A neutral V_N center in orthorhombic Ge2ON2 (#62) (in the nitrogen-rich limit) was studied in ML-r2SCAN meta-GGA, where its defect formation enthalpy ΔHf equals 2.72 eV.
A neutral Ta vacancy in LaTaO4 (P21) (Ta-rich) was studied in ML-r2SCAN meta-GGA, where its defect formation enthalpy ΔHf equals 15.13 eV.
A neutral V_O center in monoclinic Ag2Cu2SeO5 (#4) (in the oxygen-rich limit) was studied in ML-r2SCAN meta-GGA, where its defect formation enthalpy ΔHf equals 1.44 eV.
Within ML-r2SCAN meta-GGA, a neutral Zr vacancy in TiZr8 (I4/mmm) (Zr-rich) is found to have a defect formation enthalpy ΔHf of 1.89 eV.
Within ML-r²SCAN+rVV10, a neutral V_S center in rhombohedral NaCrP2S6 (#160) (in the sulfur-rich limit) is found to have a defect formation enthalpy ΔHf of 1.25 eV.
A neutral V_O center in cubic RbAcO2 (#227) (in the oxygen-rich limit) was studied in ML-r²SCAN+rVV10, where its defect formation enthalpy ΔHf equals 6.73 eV.
Within ML-r2SCAN meta-GGA, a neutral V_O center in hexagonal BaCdPoO (#186) (in the oxygen-rich limit) is found to have a defect formation enthalpy ΔHf of 3.70 eV.
Within ML-r2SCAN meta-GGA, a neutral V_Fe center in rhombohedral NiFe5Ga4 (#166) (in the iron-rich limit) is found to have a defect formation enthalpy ΔHf of 0.09 eV.
A neutral O vacancy in BaIrO3 (Pnma) (O-rich) was studied in ML-r2SCAN meta-GGA, where its defect formation enthalpy ΔHf equals 2.87 eV.
A neutral V_N center in rhombohedral Sr3Sc10N12 (#146) (in the nitrogen-rich limit) was studied in ML-r2SCAN meta-GGA, where its defect formation enthalpy ΔHf equals 2.73 eV.
Within ML-r²SCAN+U, a neutral O vacancy in Li4Mn3Sb(PO4)4 (P1) (O-rich) is found to have a defect formation enthalpy ΔHf of 4.12 eV.
Within ML-r²SCAN+rVV10, a neutral Se vacancy in HfTiSe6 (P21/m) (Se-rich) is found to have a defect formation enthalpy ΔHf of 0.43 eV.
A neutral O vacancy in SrCo2(As2O7)2 (P-1) (O-rich) was studied in ML-r²SCAN+U, where its defect formation enthalpy ΔHf equals 1.55 eV.
A neutral V_Mn center in cubic YMn3In4O12 (#204) (in the manganese-rich limit) was studied in ML-r²SCAN+U, where its defect formation enthalpy ΔHf equals 7.61 eV.
Within ML-r2SCAN meta-GGA, a neutral V_Si center in tetragonal Sr2Pt3InSi4 (#115) (in the silicon-rich limit) is found to have a defect formation enthalpy ΔHf of 0.91 eV.
A neutral V_Y center in orthorhombic Y3Co (#62) (in the yttrium-rich limit) was studied in ML-r2SCAN meta-GGA, where its defect formation enthalpy ΔHf equals 2.16 eV.